Ba₂Mg₃Pt₂ (Pnma) / ML-r2SCAN / imaginary relative permittivity (2nk) at 633 nm 14
RaNi(SO4)2 (C2/m), at 300 K / ML-r²SCAN+U / median lifetime of the phonons responsible for heat conduction 1.4 ps
Ca₄Au (I4/mmm) / ML-r2SCAN / Fermi-level density of states g(EF) in the presence of SOC 0.8 per eV per atom
TiPt₈–ZnO(0001̄) interface / ML-r²SCAN with HSE06 band edges (remark: this method failed a lab check) / Schottky barrier Φp 2.3 eV
CsZn₄N₃ (P4/mmm) / ML-r2SCAN / hole effective mass in the ab plane 0.8 m_0
rubidium arsenate (Pnma) / ML-r²SCAN shifted to the HSE06 gap / photon energy at which the direct absorption coefficient reaches 10 μm⁻¹ 6.6 eV
Mg2BN2Br (C2/c) / ML-r2SCAN / intensity of the strongest IR band 1505 km/mol
Ti₂CdSnO₇ (Pnma) / ML-r2SCAN / refractive index 2.4
beryllium diphosphide (P4₁2₁2), calculated at 300 K / ML-r2SCAN / lattice thermal conductivity of a polycrystal with 100 nm grains 18 W/m-K
La₂Ag₄Si₃In (P4̄m2) / ML-r2SCAN / luminous transmittance of a 10 nm thick film 25 %
La₄MgAg₅ (P4/mmm) / ML-r2SCAN / reflectivity at 450 nm 53 %
Y₃Ni₂Ga₃Ge (P6̄2m) / ML-r2SCAN / imaginary dielectric function ε2 (interband only) at 1 eV 32
NdNb₃O₉ (P2₁/m) / ML-r2SCAN / stiffness coefficient c33 229 GPa
Pm3Nb (Immm) / ML-r2SCAN / −ε′/ε″ (633 nm) 0.2
Ca₄RhGa₃ (Pmm2) / ML-r2SCAN / luminous transmittance of a 10 nm thick film 35 %
Ba₂Sn₇Pd₄W₈O₄₀ (P1̄) / ML-r2SCAN / stiffness coefficient c66 45 GPa